Machine-learning estimates for known or invented materials

A titanium vacancy in monoclinic Sr$_{2}$Ti$_{4}$O$_{9}$F$_{2}$ (Cm) (in the growth limit that most favours this defect) was studied in ML-r²SCAN with HSE06 band edges (remark: further charges may be stable), where its E$_{form}$ at the VBM (q = +2) equals 3.2 eV.

Within ML-r²SCAN with HSE06 band edges, sulfur replacing fluorine in rhombohedral aluminum fluoride (AlF$_{3}$) (R$\bar{3}$c) (in the growth limit that most favours this defect) (remark: further charges may be stable) is found to have an E$_{form}$ at the VBM (q = +2) of -3.1 eV.

Within ML-r²SCAN with HSE06 band edges, interstitial Pd in Mg2PdO4 (P4122) (in the growth that favours it most) (remark: further charges may be stable) is found to have an E$_{form}$ at the VBM (q = +2) of 1.1 eV.

A native barium interstitial in tetragonal barium zirconium oxide (BaZrO$_{3}$) (I4/mcm) (in the growth limit that most favours this defect) was studied in ML-r²SCAN with HSE06 band edges (remark: further charges may be stable), where its E$_{form}$ at the VBM (q = +2) equals 0.1 eV.

A native oxygen interstitial in monoclinic Ho$_{2}$Se$_{4}$O$_{15}$ (P2$_{1}$/c) (in the growth limit that most favours this defect) was studied in ML-r²SCAN with HSE06 band edges (remark: further charges may be stable), where its E$_{form}$ at the VBM (q = +2) equals 0.3 eV.

Within ML-r²SCAN with HSE06 band edges, N on O's site in Ca2HfO4 (Pbam) (in the growth that favours it most) (remark: further charges may be stable) is found to have an E$_{form}$ at the VBM (q = +2) of -0.1 eV.

Within ML-r²SCAN with HSE06 band edges, a lanthanum-on-tantalum antisite defect in monoclinic zinc lanthanum tantalum oxide (Zn$_{2}$LaTaO$_{6}$) (Pc) (in the growth limit that most favours this defect) (remark: further charges may be stable) is found to have an E$_{form}$ at the VBM (q = +2) of 3.4 eV.

A silicon vacancy in trigonal AlSiO$_{3}$ (P$\bar{3}$1m) (in the growth limit that most favours this defect) was studied in ML-r²SCAN with HSE06 band edges (remark: further charges may be stable), where its E$_{form}$ at the VBM (q = +2) equals 6.5 eV.